Rough figures, taken from calculations and perturbed at random.

If you need the segregation energy at the deepest site for carbon in tungsten at 700 K, approximate r2SCAN gives about -3.36 eV.
Within approximate r2SCAN, the segregation energy at the deepest site for osmium in gold at 900 K comes to -0.38 eV.
For a system consisting of hafnium in titanium at 700 K, the approximate r2SCAN segregation energy at the deepest site is 0.01 eV.
For the Sr impurity in HCP Co at T = 800 K, the segregation energy at the deepest site at the approximate r2SCAN level of theory is about -1.7 eV.
If you need the segregation energy at the deepest site for niobium in tantalum at 900 K, approximate r2SCAN gives -0.1 eV.
Here the segregation energy at the deepest site for Na in Ta at 500 K is given by approximate r2SCAN as -1.1 eV.
Going by approximate r2SCAN, the segregation energy at the deepest site for chromium in tungsten at 500 K should be -0.46 eV.
Here the segregation energy at the deepest site for zinc in copper at 650 K is given by approximate r2SCAN as about -0.32 eV.
The approximate r2SCAN prediction for the segregation energy at the deepest site of titanium in rhodium at 400 K is -0.4 eV.
Going by approximate r2SCAN, the segregation energy at the deepest site for potassium in rhodium at 900 K should be about -1.83 eV.
The approximate r2SCAN segregation energy at the deepest site for antimony in silver at 600 K is about -0.58 eV.
Note that the approximate r2SCAN segregation energy at the deepest site for iodine in silver at 850 K is about -0.78 eV.
What does approximate r2SCAN give for the segregation energy at the deepest site of chlorine in copper at 650 K? about -1.38 eV.
